monoclinic Ca₂ZrO₄ (No. 12) by ML-r²SCAN -> longitudinal sound velocity v_L 6.98 km s⁻¹
tetragonal BaSm₂PtO₅ (No. 127), Ca atom occupying a Ba lattice site (Ca_Ba) by ML-r2SCAN with HSE06 band edges (remark: further charges may be stable; 4f levels left out) -> (0/-1) acceptor level below the conduction band 0.63 eV